Rough figures, taken from calculations and perturbed at random

zinc-blende gallium phosphide, substitutional N on the P site next to a Ga vacancy by approximate HSE06 (remark: N_P–v_Ga can rearrange into a lower defect; v_Ga can rearrange into a lower defect) -> binding energy for EF at the VBM (> 0 is attractive) 0.34 eV
monoclinic hafnium oxide, substitutional In on the Hf site next to an interstitial H atom by approximate HSE06 -> binding energy for (In_{Hf}–H_{i})[0] from In_{Hf}[-] + H_{i}[+] (> 0 is attractive) 0.01 eV
wurtzite AlN [P63mc], O on N's site next to Sc on Al's site by approximate HSE06 -> binding energy for (O_{N}–Sc_{Al})[0] from O_{N}[0] + Sc_{Al}[0] (> 0 is attractive) 0.52 eV
hexagonal La2O3 [P-3m1], Hf on La's site next to Y on La's site by approximate HSE06 -> binding energy for (Hf_{La}–Y_{La})[-] from Hf_{La}[-] + Y_{La}[0] (> 0 is attractive) -0.03 eV
wurtzite ZnO [P63mc], vacancy of Zn next to a vacancy of Zn by approximate HSE06 (remark: the host may rearrange around v_Zn–v_Zn(0)) -> binding energy for neutral defects (> 0 is attractive) 1.53 eV
germanium-I, Ga substitutional next to a Sb substitutional by approximate HSE06 -> binding energy for EF at the CBM (> 0 is attractive) 0.61 eV
bixbyite indium oxide, substitutional Hf on the In site next to substitutional Mo on the In site by approximate HSE06 (remark: Hf_In–Mo_In(+4) may not be converged) -> binding energy for EF at midgap (> 0 is attractive) -0.78 eV
β-gallium oxide, substitutional Fe on the Ga site next to substitutional Ge on the Ga site by approximate HSE06 -> binding energy for (Fe_{Ga}–Ge_{Ga})[+] from Fe_{Ga}[0] + Ge_{Ga}[+] (> 0 is attractive) -0.09 eV
alpha-quartz SiO2 [P3221], interstitial O next to interstitial O by approximate HSE06 -> binding energy for (O_{i}–O_{i})[0] from O_{i}[0] + O_{i}[0] (> 0 is attractive) 1.92 eV
monoclinic zirconia, substitutional Al on the Zr site next to substitutional Ca on the Zr site by approximate HSE06 -> binding energy for EF at midgap (> 0 is attractive) 0.04 eV
wurtzite GaN [P63mc], S on N's site next to interstitial F by approximate HSE06 (remark: F_i can rearrange into a lower defect) -> binding energy for (S_{N}–F_{i})[0] from S_{N}[+] + F_{i}[-] (> 0 is attractive) 0.63 eV
cubic yttrium oxide [Ia-3], substitutional Zr on the Y site next to an Y vacancy by approximate HSE06 (remark: the host may rearrange around Zr_Y–v_Y(+2); the host may rearrange around v_Y(+1)) -> binding energy for (Zr_{Y}–V_{Y})[2+] from Zr_{Y}[+] + V_{Y}[+] (> 0 is attractive) 0.07 eV
zircon (ZrSiO4), Zr vacancy next to an interstitial H atom by approximate HSE06 -> binding energy for (V_{Zr}–H_{i})[-] from V_{Zr}[2-] + H_{i}[+] (> 0 is attractive) 2.39 eV
HfZrO4 [Pc], C on O's site next to Y on Zr's site, an ordered alloy by approximate HSE06 (remark: C_O–Y_Zr(+5) has rearranged away from the named sites; C_O–Y_Zr(+5) may not be converged; the host may rearrange around C_O(+6); C_O(+6) may not be converged) -> binding energy for (C_{O}–Y_{Zr})[5+] from C_{O}[6+] + Y_{Zr}[-] (> 0 is attractive) 1.09 eV
calcium fluoride [Fm-3m], substitutional O on the F site next to a F vacancy by approximate HSE06 -> binding energy for neutral defects (> 0 is attractive) 3.73 eV
beta-silicon nitride, substitutional C on the Si site next to an interstitial O atom by approximate HSE06 (remark: some electrons of C_Si–O_i(-6) may be the host's own; C_Si–O_i(-6) may not be converged; C_Si–O_i can rearrange into a lower defect; C_Si(-4) can rearrange into a lower defect; some electrons of C_Si(-4) may be the host's own; C_Si(-4) may not be converged; the host may rearrange around O_i(-2)) -> binding energy for EF at the CBM (> 0 is attractive) -1.95 eV